Surrogate-model predictions

ML-estimated HSE06 predicts that P at a Si site beside Fe substituting for Si in 4H-SiC (P63mc) has a binding energy (positive if they attract) (Fe_Si(-2) + P_Si(+1) → Fe_Si–P_Si(-1)) of 1.02 eV.

ML-estimated HSE06 gives a nearest-neighbor pair of substitutional Se on the O sublattice and a Mg atom occupying a Hf site in monoclinic HfO2 (P21/c) a charge-conserving binding energy for Mg_Hf(0) + Se_O(+4) → Mg_Hf–Se_O(+4) of 3.99 eV.

ML-predicted HSE06 predicts that Ga on Si's site next to Se on Si's site in silicon has a reaction energy gain for Ga_Si(-1) + Se_Si(+1) → Ga_Si–Se_Si(0) of 0.99 eV.